{"formula": "MoSi₂N₄ monolayer/AuIn₂(111) interface", "xc": "ML-r2SCAN+rVV10", "unrelaxed work of separation [J/m²]": 0.3}
{"formula": "BiOBr monolayer/TiC(100) interface", "xc": "ML-r2SCAN+rVV10", "unrelaxed work of separation [J/m²]": 0.3}
{"formula": "Bi₂Te₃ monolayer/PtTe₂ interface", "xc": "ML-r2SCAN+rVV10", "unrelaxed work of separation [J/m²]": 0.3}
{"formula": "PbI₂ monolayer/RhTe₂ interface", "xc": "ML-r2SCAN+rVV10", "unrelaxed work of separation [J/m²]": 0.2}
{"formula": "WSi₂N₄ monolayer/Pb(110) interface", "xc": "ML-r2SCAN+rVV10", "unrelaxed work of separation [J/m²]": 0.3}
{"formula": "PtS₂ monolayer/TaC(100) interface", "xc": "ML-r2SCAN+rVV10", "unrelaxed work of separation [J/m²]": 1.3}
{"formula": "MoS₂ monolayer/Pd(110) interface", "xc": "ML-r2SCAN+rVV10", "unrelaxed work of separation [J/m²]": 1.7}
{"formula": "PtTe₂ monolayer/TaSe₂ interface", "xc": "ML-r2SCAN+rVV10", "unrelaxed work of separation [J/m²]": 0.3}
{"formula": "GeS monolayer/Ru(101̄0) interface", "xc": "ML-r2SCAN+rVV10", "unrelaxed work of separation [J/m²]": 3.8}
{"formula": "PtTe₂ monolayer/VS₂ interface", "xc": "ML-r2SCAN+rVV10", "unrelaxed work of separation [J/m²]": 0.3}
{"formula": "PdS₂ monolayer/PdTe₂ interface", "xc": "ML-r2SCAN+rVV10", "unrelaxed work of separation [J/m²]": 0.3}
{"formula": "monolayer MoSSe (S side down) on Cd(10-10)", "xc": "ML-r2SCAN+rVV10", "unrelaxed work of separation [J/m²]": 0.5}
{"formula": "h-BN monolayer/TiS₂ interface", "xc": "ML-r2SCAN+rVV10", "unrelaxed work of separation [J/m²]": 0.3}
{"formula": "Bi₂Te₃ monolayer/Pt(100) interface", "xc": "ML-r2SCAN+rVV10", "unrelaxed work of separation [J/m²]": 2.5}
{"formula": "α-In₂Se₃ monolayer (octahedral In down)/CoSi₂(111) interface", "xc": "ML-r2SCAN+rVV10", "unrelaxed work of separation [J/m²]": 1.2}
{"formula": "GaSe monolayer/Ru(101̄1) interface", "xc": "ML-r2SCAN+rVV10", "unrelaxed work of separation [J/m²]": 1.2}
{"formula": "monolayer WSi2N4 on Ti2CCl2", "xc": "ML-r2SCAN+rVV10", "unrelaxed work of separation [J/m²]": 0.3}
{"formula": "WS₂ monolayer/ZrTe₂ interface", "xc": "ML-r2SCAN+rVV10", "unrelaxed work of separation [J/m²]": 0.3}
{"formula": "h-BN monolayer/TiN(110) interface", "xc": "ML-r2SCAN+rVV10", "unrelaxed work of separation [J/m²]": 0.7}
{"formula": "InSe monolayer/Ru(101̄0) interface", "xc": "ML-r2SCAN+rVV10", "unrelaxed work of separation [J/m²]": 3.7}
{"formula": "BiOCl monolayer/Cu₃Au(111) interface", "xc": "ML-r2SCAN+rVV10", "unrelaxed work of separation [J/m²]": 0.4}
{"formula": "α-In₂Se₃ monolayer (tetrahedral In down)/VN(100) interface", "xc": "ML-r2SCAN+rVV10", "unrelaxed work of separation [J/m²]": 0.4}
{"formula": "monolayer MoSSe (S side down) on Y(0001)", "xc": "ML-r2SCAN+rVV10", "unrelaxed work of separation [J/m²]": 2.5}
{"formula": "monolayer WSSe (S side down) on Hf(0001)", "xc": "ML-r2SCAN+rVV10", "unrelaxed work of separation [J/m²]": 2.7}
{"formula": "Bi₂Se₃ monolayer/TiSe₂ interface", "xc": "ML-r2SCAN+rVV10", "unrelaxed work of separation [J/m²]": 0.2}
{"formula": "monolayer SnS2 on NbC(100)", "xc": "ML-r2SCAN+rVV10", "unrelaxed work of separation [J/m²]": 1.1}
{"formula": "GaS monolayer/ZrSiTe interface", "xc": "ML-r2SCAN+rVV10", "unrelaxed work of separation [J/m²]": 0.2}
{"formula": "GaS monolayer/ZrTe₂ interface", "xc": "ML-r2SCAN+rVV10", "unrelaxed work of separation [J/m²]": 0.2}
{"formula": "MoSSe monolayer (S side down)/Ti(0001) interface", "xc": "ML-r2SCAN+rVV10", "unrelaxed work of separation [J/m²]": 3.1}
{"formula": "monolayer MoSi2N4 on Hf(10-10)", "xc": "ML-r2SCAN+rVV10", "unrelaxed work of separation [J/m²]": 0.7}
{"formula": "PdSe₂ monolayer/Td-WTe₂ interface", "xc": "ML-r2SCAN+rVV10", "unrelaxed work of separation [J/m²]": 0.3}